About these data: all values are estimated by a machine-learned model of the named method and are neither calculated nor measured. Some random noise has been added.

Estimated segregation energy per dopant atom for a single B atom replacing Ge at the boundary between Ge(111) and a film of Ni3Si (remark: an idealized interface) (ML-r2SCAN): -1.0 eV.
For an interstitial Zr atom at the SiGe(001) face beneath a layer of IrO2 (remark: an idealized interface), the ML-r2SCAN segregation energy per dopant atom is -2.7 eV.
The energy of segregation (dopant at the optimal interface site minus dopant in the semiconductor) obtained with ML-r2SCAN for an extra Ni atom between lattice sites placed at the Sb-on-SiGe(110) interface (remark: an idealized interface) is about -1.1 eV.
Density functional theory with ML-r2SCAN puts the segregation energy per atom (most stable interface position minus a position inside the semiconductor) for a single Co interstitial at the interface of Si(111) with an overlayer of LaGe (remark: an idealized interface) at about -2.43 eV.
The ML-r2SCAN interfacial dopant segregation energy for the B-on-Si substitution at the Si(001) face beneath a layer of ZrGe (remark: an idealized interface) is about -1.2 eV.
